Machine-learning estimates for materials that may not exist

When MnBiS2I (C2/m) is calculated with ML-r2SCAN+rVV10, the hole eff. mass (c direction) is 2.33 m₀.

We ran ML-r2SCAN+rVV10 with HSE06 band edges on Ga on Ge's site in MgGeSb2 (I-42d) (in the growth that favours it most) (remark: further charges may be stable) and found that its defect formation energy at the valence band maximum (q = -1) is 0.64 eV.

We ran ML-r2SCAN+U on RuNiSr2O6 (Fm-3m, no. 225) and found that its total DOS at the Fermi energy is 0.471 per eV per atom.

When PdAu$_{2}$I (P4/mmm) is calculated with ML-r²SCAN, the interband part of Im ε(ω) at a photon energy of 0.5 eV is 8.2.